# Properties predicted by machine learning for possibly hypothetical materials

Ba5AcO6 (space group C2/m, no. 12), (001) surface / ML-r²SCAN / specific surface energy: 0.43 J m-2
Ag(001)/BaO-ended BaZrO3(001) interface / ML-r2SCAN+rVV10 with HSE06 band edges / E_c − E_F at the interface: 2.17 eV